Machine-learning estimates, not calculations

Q: What does estimated HSE06 give for the interstitial Sb atom carrying total charge +5 in hafnon, HfSiO4?
A: The migration enthalpy is 1.97 eV.

Q: What does estimated HSE06 give for interstitial Be next to interstitial Cu in hexagonal BN (remark: shallow levels aren't counted)?
A: The +3/+1 level below the conduction band minimum is 3.93 eV.

Task: estimate the ML-HSE06 result for Mo on Ti's site next to interstitial Mn in anatase TiO2.
Answer: binding energy (positive if they attract) (Fermi level at the host's own trapped hole's level) -2.38 eV

Q: What does ML-HSE06 give for Al on Mo's site next to Y on Mo's site in 2H-MoS2 (space group P63/mmc) (remark: shallow levels aren't counted)?
A: The -3/-4 level, VBM-referenced is 1.36 eV.